{"formula": "BaRaLa2Cu2O6", "sg": "Cmcm", "case": "at 300 K", "xc": "ML-r2SCAN meta-GGA", "lattice thermal conductivity κ_l in the absence of isotopic disorder [W/m-K]": 2.06}
{"formula": "BPO3S", "sg": "P1", "case": "at 300 K", "xc": "ML-r2SCAN meta-GGA", "lattice thermal conductivity κ_l in the absence of isotopic disorder [W/m-K]": 20.3}